# Properties predicted by machine learning for known or invented materials (not first-principles results)

monoclinic Sr2YNbO6 (strontium yttrium niobate) (C2/m, monoclinic), H interstitial defect (H(i)) by an ML model of the study of a defect (r2SCAN, against HSE06's band edges) (remark: further charges may be stable) => formation energy of the defect with the Fermi level at mid-gap, under growth conditions that favour it 0.41 eV
rhombohedral Ga7Te10 (R32, rhombohedral), Sn replacing Te (Sn(Te)) by an ML model of the study of a defect (r2SCAN+rVV10, against HSE06's band edges) (remark: further charges may be stable) => formation energy of the defect with the Fermi level at mid-gap, under growth conditions that favour it 1.19 eV
cubic ordered In0.875Ga0.125P (F-43m, cubic), P on the Ga site (P(Ga)), in the growth regime where the defect forms most readily by ML-r2SCAN+rVV10 with HSE06 band edges (remark: further charges may be stable) => formation energy (E_F = E_g/2) 1.57 eV
orthorhombic HgZn2S3 (Fdd2, orthorhombic), Li replacing Zn (Li(Zn)), in the growth regime where the defect forms most readily by ML-r2SCAN with HSE06 band edges (remark: further charges may be stable) => formation energy (E_F = E_g/2) 0.12 eV